Neural-network predictions (not first-principles results):

compound & symmetry & case & method & remark & result \\
\hline
NaGaSn$_2$O$_6$ & No. 15 & (100) surface plane & ML-r²SCAN & - & specific surface energy 0.76 J m-2 \\
Zr5AgBi3 & Cmmm & - & ML-r²SCAN & - & shear modulus 48.1 GPa \\
amorphous Fe63Ti37 oxide & - & - & ML-r2SCAN+rVV10 & a learned potential made the glass & Young's modulus (Y) 109 GPa \\
Mn2Al & Fm-3m & - & ML-GGA-PBEsol & - & bulk modulus K 179 GPa \\